At the ML-r²SCAN and r²SCAN+rVV10 level, KTmAg2GeS5 (Cc) shows an ion-clamped dielectric constant of 5.71.
According to ML-r2SCAN meta-GGA, C9H8ClNO3 (P-1) has an ion-clamped dielectric constant of 3.02.
According to ML-r2SCAN meta-GGA, RbAg2Cl3 (Immm) has a r2SCAN high-frequency relative permittivity of 3.40.
At the ML-r2SCAN meta-GGA level, Li7AmSiO8 (R3) shows a r2SCAN high-frequency relative permittivity of 3.50.
At the ML-r2SCAN meta-GGA level, Mg2Zr6CdN4O9 (Cmcm) shows an ion-clamped dielectric constant of 5.16.
At the ML-r2SCAN meta-GGA level, Ag3ScTeS (P21) shows a r2SCAN high-frequency relative permittivity of 13.1.
At the ML-r2SCAN meta-GGA level, Ac2Zr2O7 (Cmc21) shows an ion-clamped dielectric constant of 4.32.
According to ML-HSE06 hybrid DFT, BaSrMgAsP (P-4m2) has an ion-clamped dielectric constant of 7.42.
At the ML-HSE06 hybrid DFT level, Ag4B9Se9 (P1) shows an ion-clamped dielectric constant of 6.62.
According to ML-r²SCAN+U and HSE06, La2AlMnO6 (P21/c) has an ion-clamped dielectric constant of 4.60.
According to ML-r2SCAN meta-GGA, Rb2CO2 (P212121) has an ion-clamped dielectric constant of 2.37.
At the ML-r²SCAN+U+rVV10 and HSE06 level, ZnVO(PO4) (C2/c) shows an ion-clamped dielectric constant of 3.62.
According to ML-r2SCAN meta-GGA, Re(AsO3)(TeO3) (P21) has a r2SCAN high-frequency relative permittivity of 4.12.
According to ML-r2SCAN meta-GGA, Cs2P3 (Fmmm) has a r2SCAN high-frequency relative permittivity of 4.71.
According to ML-r²SCAN+rVV10 and HSE06, Rb3CoS3 (P21/c) has an ion-clamped dielectric constant of 3.92.
According to ML-r2SCAN meta-GGA, Mn2Sn4PRuS7 (P-1) has an ion-clamped dielectric constant of 12.4.
According to ML-HSE06 hybrid DFT, La2Po5O13 (I-4m2) has an ion-clamped dielectric constant of 5.45.
At the ML-r2SCAN meta-GGA level, Cd3InAg3GeSe8 (I-42m) shows a r2SCAN high-frequency relative permittivity of 8.2.
At the ML-r2SCAN meta-GGA level, PbGeBr8 (F-43m) shows a r2SCAN high-frequency relative permittivity of 3.74.
According to ML-r2SCAN meta-GGA, Na6CdAs2Te (R-3m) has a r2SCAN high-frequency relative permittivity of 5.56.
According to ML-HSE06 hybrid DFT, Hf3GeO8 (P2) has an ion-clamped dielectric constant of 4.16.
According to ML-HSE06 hybrid DFT, Rb2PtCl6 (Fm-3m) has an ion-clamped dielectric constant of 3.13.
According to ML-r2SCAN meta-GGA, MgAlTe2 (Pmc21) has a r2SCAN high-frequency relative permittivity of 6.20.
According to ML-r²SCAN and HSE06, SrAcGdS4 (P-3) has an ion-clamped dielectric constant of 5.23.